# Values estimated by a neural network for materials that may not exist (not calculations)

formula & space group & method & remark & result \\
\hline
C1 Rh1 Ti2(0001) slab & R$\bar{3}$m & ML-r2SCAN & - & electron work function 4.42 eV \\
Cr1 Ir1 La1 O6 Sr1 & R3m & ML-HSE06 & - & estimated energy band gap 1.02 eV \\
Rh7 Sb1 Sn2 Ti4 & P6$_{3}$/mmc & ML-r2SCAN & - & compression modulus 190 GPa \\
Fe2 Li4 Mn3 O10 & C2/c & ML-HSE06, on the structure from r²SCAN+U & - & clamped-ion dielectric permittivity ε(∞) 4.84 \\
monoclinic HfZrO$_{4}$(001) [ferroelectric hafnia (100)]/tetragonal PdS(001) & - & ML-r²SCAN+rVV10 with HSE06 band edges & - & band offset VBM(HfZrO$_{4}$) − VBM(PdS) -2.80 eV \\
ordered Tl$_{2}$Te$_{0.5}$Se$_{2.5}$(0 1 $\bar{1}$) slab & P$\bar{1}$ & ML-r²SCAN+rVV10 & - & ionization energy 4.67 eV \\
As2 Ga1 La5(0 0 1) slab & I4/mcm & ML-r2SCAN & - & electron work function 3.12 eV \\
cubic PdCu$_{3}$(100)/tetragonal AgIn$_{5}$Se$_{8}$(001) interface & - & ML-r²SCAN+rVV10 with HSE06 band edges & this method failed a lab check & barrier height Φ$_{Bn}$ 0.22 eV \\